Machine-learning estimates, not calculations

Q: What does estimated HSE06 give for Lu at a site normally held by Al adjacent to substitutional Ti on the Al site in α-Al2O3 (remark: shallow levels aren't counted)?
A: The transition level for -1/-2 relative to the VBM is 8.11 eV.